Rough figures, taken from calculations and perturbed at random

Crystal, Space group, System, Method, Remark, Result
GaN, P63mc, "In migration by the interstitial mechanism, wurtzite, charge +3", approximate HSE06, "In r2SCAN a form with the displaced host atom further from the guest, or the host further rearranged, lies up to 0.3 eV below the lowest compact form", migration barrier (within the (0 0 1) plane) 1.24 eV
monoclinic HfO2, -, La in place of one Hf atom next to Sc in place of one Hf atom, approximate HSE06, the host may rearrange around La_Hf–Sc_Hf(0), stabilization energy of the pair in La_Hf(0) + Sc_Hf(0) → La_Hf–Sc_Hf(0) 1.23 eV
monoclinic ZrO2, -, Cl on O's site next to Sc on Zr's site, approximate HSE06, -, pair binding energy at total charge 0 0.31 eV
silicon, -, substitutional bismuth on the silicon sublattice beside gold in place of one silicon atom, approximate HSE06, at or just beyond a band edge in HSE06, thermodynamic charge transition level (+2/+1) from the valence band 0.08 eV